# Properties predicted by machine learning for possibly hypothetical materials

Compound	Symmetry	System	Method	Formation enthalpy [eV]
YNaGa	P-6m2	neutral Ga vacancy, Ga-rich	ML-r²SCAN	1.69
PtZr₁₅O₃₂	Fmmm	neutral O vacancy defect (VO), under oxygen-rich conditions	ML-r²SCAN	3.36